formula, theory, interface dipole barrier [eV]
film of Pd (111) on HgCdTe2 (001) [zincblende (100)], ML-r2SCAN+rVV10, 0.88
film of β-Ti (111) on Ba5Nb4O15 (0001), ML-r2SCAN+rVV10, 1.67
film of NiO (100) on hexagonal MoTe2 (0001), ML-r2SCAN+rVV10, 0.20
film of SiGe (110) on Ca2Ta2O7 (110), ML-r2SCAN+rVV10, 1.43
film of Ag (100) on Sr3SiO5 (101), ML-r2SCAN+rVV10, 1.20
film of ZnAl2S4 (110) on KMgF3 (100), ML-r2SCAN+rVV10, 0.63
film of InP (110) on Ba3In2O6 (001), ML-r2SCAN+rVV10, 1.94
P4/nmm CaHCl(001) on P42/mnm MgF2(100), ML-r2SCAN+rVV10, -0.11
I4/mmm Ca4Sb2O(001) on F-43m SiC(100), ML-r2SCAN+rVV10, -2.44
film of MgB9N (0001) on KDyS2 (10-14), ML-r2SCAN+rVV10, 1.36
film of PdCoO2 (0001) on Rh6WSe12 (10-11) (R-3), ML-r2SCAN+rVV10, -0.61
film of rhombohedral MoS2 (0001) on BaNiO3 (10-10), ML-r2SCAN+rVV10, 0.92
film of Si (110) on SrCO3 (100), ML-r2SCAN+rVV10, 2.05
film of KI (100) on ZnWO4 (010), ML-r2SCAN+rVV10, -0.87
film of MnIr (110) on Be2C (111), ML-r2SCAN+rVV10, 1.56
film of hexagonal MoS2 (0001) on Bi2OS2 (001), ML-r2SCAN+rVV10, 0.07
"film of BeSiN2 (010) on InP (100), fit 2", ML-r2SCAN+rVV10, 0.16
film of TaB2 (10-11) on RuGe (100), ML-r2SCAN+rVV10, -0.09
film of hexagonal BN (0001) on Si (110), ML-r2SCAN+rVV10, -0.39
P21/m ZrSe3(001) on Pmn21 Cu2MgSiSe4(110), ML-r2SCAN+rVV10, -0.04
film of YSi (010) on HoNiSb (110), ML-r2SCAN+rVV10, -1.34
film of PbSe (100) on Sr2GeSe4 (010), ML-r2SCAN+rVV10, 0.66
film of Ag (111) on BaSiN2 (010), ML-r2SCAN+rVV10, 2.64
film of AlF3 (10-14) on BeSe (110), ML-r2SCAN+rVV10, 1.19